Machine-learning estimates, not calculations

With ML-predicted HSE06, we obtain for Cl on Si's site next to interstitial Cr in diamond cubic Si (space group Fd-3m) (remark: shallow levels aren't counted) a transition level above valence band (+1/0) of 1 eV.
Calculations on As on O's site next to Sn on Hf's site in baddeleyite-type HfO2 with ML-estimated HSE06 (remark: shallow levels aren't counted) yield a (-1/-3) level measured from the valence band maximum of 4.9 eV.
With estimated HSE06, we obtain for C substituting for Si as a nearest neighbour of I at a site normally held by O in α-quartz SiO2 (remark: shallow levels aren't counted) a position of the +2/+1 level above the VBM of 0.71 eV.
With ML-predicted HSE06, we obtain for Ag on Si's site next to B on Si's site in 3C-SiC (space group F-43m) (remark: shallow levels aren't counted) a 0/-1 charge-state transition energy above the VBM of 0.79 eV.
Calculations on Mg on Al's site next to Mg on Al's site in sapphire (Al2O3) with surrogate HSE06 (remark: shallow levels aren't counted) yield a location of ε(0/-1) above the valence band edge of 0.9 eV.
Calculations on substitutional sulfur on the germanium sublattice paired with a nickel interstitial in germanium with ML-estimated HSE06 (remark: shallow levels aren't counted) yield a transition level above valence band (+1/0) of 0.25 eV.
With ML-HSE06, we obtain for Ca on the Ge site next to an extra, interstitial Mn atom in rutile GeO2 (space group P42/mnm) (remark: shallow levels aren't counted) a +1/0 ionization level above the VBM of 1.98 eV.
With ML-estimated HSE06, we obtain for the In monovacancy as a nearest neighbour of substitutional Ag on the Ga site in InGaZnO4 (space group P2/m) (an ordered alloy) (remark: shallow levels aren't counted) a thermodynamic charge transition level (+1/0) from the valence band of 0.6 eV.
With surrogate HSE06, we obtain for an extra O atom between lattice sites in the first coordination shell of Si substituting for Ca in fluorite CaF2 (remark: shallow levels aren't counted) a ε(+3/+2) referenced to the valence band edge of 0.66 eV.
With estimated HSE06, we obtain for one Ti atom in place of a host Hf atom paired with substitutional K on the Hf site at nearest-neighbour distance in zircon-type HfSiO4 (remark: shallow levels aren't counted) a E(+1/0) − E_VBM of 0.73 eV.
With estimated HSE06, we obtain for a complex of a Se_O substitution and an extra, interstitial Fe atom in hexagonal La2O3 (remark: shallow levels aren't counted) a transition level above valence band (+3/+2) of 1.61 eV.
With ML-HSE06, we obtain for the Te_S substitutional defect and the Cl-on-S substitution side by side in bulk 2H-MoS2 (remark: shallow levels aren't counted) a (+1/0) level measured from the valence band maximum of 0.93 eV.
With estimated HSE06, we obtain for Mn replacing a Zn atom next to Zn on the O site in wurtzite ZnO (remark: shallow levels aren't counted) a thermodynamic charge transition level (+2/+1) from the valence band of 1.6 eV.
With ML-predicted HSE06, we obtain for a nearest-neighbor pair of a Cu interstitial and P at an O site in rutile SnO2 (remark: shallow levels aren't counted) a transition level above valence band (+7/+6) of 0.29 eV.
With ML-predicted HSE06, we obtain for a Fe_i interstitial beside B on the Ga site in wurtzite GaN (remark: shallow levels aren't counted) a location of ε(+3/+2) above the valence band edge of 0.2 eV.